Surrogate-model predictions for possibly hypothetical materials (not calculations):

We ran ML-DFT-r2SCAN on Li2V2TeSeO12 (P-31c) (remark: without LO-TO splitting) and found that its top zone-centre optical mode is 845 cm^-1. We ran ML-r2SCAN+rVV10 with HSE06 band edges on a Ni (001)/corundum-type Ga₂O₃ (11−20) stack and found that its electron Schottky barrier is 0.88 eV.